Properties predicted by machine learning for known or invented materials:

With ML-DFT-r2SCAN, we obtain for CdAl2SiP4 (Pc) a volume of 21 Å³ per atom.